Surrogate-model predictions for possibly hypothetical materials (not first-principles results)

Calculations on SrCaZnSb2 in Cmc21 (temp. 300 K) with ML-r2SCAN+rVV10 yield an isotopically pure lattice thermal conductivity of 1.77 W/(m K). With ML-DFT (r2SCAN), we obtain for Ti3Al5Zn7Ga5 in R3 a plasma frequency of 3.47 eV. Calculations on Ba4Ce2Ga30Pd3 in I-4m2 with ML-DFT (r2SCAN) yield a shear modulus of 38.0 GPa. With ML-hybrid DFT (HSE06), we obtain for K4PaNb3Cd2O15 in P21212 a predicted band gap of 3.28 eV. Calculations on the GaAs/GaAs0.5Sb0.5 interface grown on In0.125Al0.875As(001) with ML-HSE06 + spin-orbit coupling (remark: this method failed a lab check) yield a hole barrier from the first layer into the second of -0.53 eV. With ML-r2SCAN+U, we obtain for the C–H antisite pair in C4H12CoO9 in Cc (charge: 0) an energy to exchange two nearby atoms of 1.10 eV. Calculations on SrGeN2 in C2/c with ML-DFT (r2SCAN) yield a mean electron mass of 0.32 electron masses. With ML-DFT (r2SCAN), we obtain for V_Pd (q = 0) in CaPd2As2 in I4/mmm (palladium-rich environment) a defect formation energy of 0.67 eV. With ML-r2SCAN+U and HSE06, we obtain for Ba14MnSrO16 in P4/mmm a static permittivity of 53.3. With ML-DFT (r2SCAN), we obtain for glassy Co68Si23Zn9 (remark: a learned potential made the glass) a formation energy of -0.09 eV/atom. Calculations on V_P (q = 0) in Mg4InPSe4 in Cmc21 (phosphorus-rich environment) with ML-DFT (r2SCAN) yield a defect formation energy of 3.11 eV. Calculations on the V2CrB6(10-13) surface in P6/mmm with ML-DFT (r2SCAN) yield a work function of 4.72 eV. With ML-DFT (r2SCAN), we obtain for Hf2Zr4Pd9Pt9 in P4/mmm a shear modulus of 96 GPa. With ML-r2SCAN+rVV10 with HSE06 band edges, we obtain for Ni_V in Zn3VTe4 in P-43m (remark: further charges may be stable) a transition level above valence band (0/-1) of 0.81 eV. Calculations on Fm-3m TbAs(100) on P-3m1 CaI2(0001) with ML-r2SCAN+rVV10 (remark: this method failed a lab check) yield a work of separation of 0.29 J/m². Calculations on the MgRh(211) surface in Pm-3m with ML-DFT (r2SCAN) yield a surface energy of 1.84 J/m². With ML-r2SCAN+rVV10, we obtain for Sr2ScPd4Bi3 in P-4m2 a plasma frequency of 3.05 eV. With an ML model of a dielectric-dependent hybrid + spin-orbit coupling, we obtain for the SrZr0.5Sn0.5O3/La0.5Y0.5ScO3 interface grown on BiGa0.75In0.25O3(001) (remark: this method failed a lab check) a hole barrier from the first layer into the second of -0.76 eV. With ML-DFT (r2SCAN), we obtain for Ti and Bi on each other's sites in Zr5TiBi3 in P63/mcm (charge: 0) an energy to exchange two nearby atoms of 1.43 eV. Calculations on InAl2TiO6 in R32 with ML-r2SCAN+U yield a hole mass of 11.2 m_e. With ML-DFT (r2SCAN), we obtain for the Ni–Hf antisite pair in HfCd4Ni2 in Pm-3m (charge: 0) an energy to exchange two nearby atoms of 1.86 eV. Calculations on Ba3Sc2(CO3)5F2 in C2/m with ML-DFT (r2SCAN) yield a hole mass of 6.3 m_e. Calculations on Ta2O5(110) (B-type pentoxide structure) with a V(110) overlayer with ML-r2SCAN+rVV10 (remark: this method failed a lab check) yield a work of separation of 2.48 J/m². Calculations on NaMg2BO4 in I-42m with ML-GW (G₀W₀@HSE06) yield a predicted band gap of 7.97 eV. With ML-r2SCAN+rVV10, we obtain for bilayer AsS2 (remark: this method failed a lab check) a work of separation of 0.286 J/m². Calculations on crystalline W3Os on amorphous SiO2 with ML-DFT (r2SCAN) (remark: a learned potential made the glass) yield a unrelaxed work of separation of 1.68 J/m². With ML-hybrid DFT (HSE06), we obtain for melilite-type Ca2ZnSi2O7 a predicted band gap of 5.80 eV. With ML-HSE06 on a learned potential's paths, we obtain for vacancy-mediated Be self-diffusion in MgBe3Se4 in P-43m (ion charge: 2, path: the easiest) a migration barrier of 1.14 eV. With ML-r2SCAN+rVV10, we obtain for the 1L α-In2Se3 (tetrahedral In down)/Sb(0001) interface a unrelaxed work of separation of 0.22 J/m². Calculations on the (0001) surface of CaLaRh in P3m1 with ML-DFT (r2SCAN) yield a surface energy of 0.40 J/m². Calculations on vacancy-mediated Ca self-diffusion in Ba4CaGe2 in C2/c (path: the easiest) with ML-r2SCAN on a learned potential's paths yield a migration barrier of 0.97 eV. With ML-r2SCAN+rVV10, we obtain for Hf0.64Zn0.19Nb0.1Al0.07O1.825 glass (remark: a learned potential made the glass) a Young's modulus of 134 GPa.